According to ML-r2SCAN, LaN3Sc2 (No. 147) has a formation energy of -1.81 eV/atom. According to ML-r2SCAN, HfNiY2 (No. 123) has a predicted band gap of 0.00 eV. According to ML-HSE06, the (100) surface of Ru2Ge3 (Pbcn) (from the bulk band edges) has an ionization potential of 4.55 eV. According to ML-r2SCAN, amorphous Si66Ta30La4 oxide (remark: a learned potential made the glass) has a formation energy of -2.96 eV/atom.